HfNbO4 (C2/m) | ML-r2SCAN | hole density of states mass: 6.4 m_e
Pt3P2Se8 (P-3m1) | ML-r²SCAN+rVV10 shifted to the HSE06 gap | birefringence at 589 nm: 0.166